Estimated by a model fitted to DFT

[surrogate r²SCAN+rVV10] CsPbBr3(100) [Pm-3m] covered by TiSi2(001) [Fddd] (remark: this method failed a lab check: work of separation): work of separation = 1 J m-2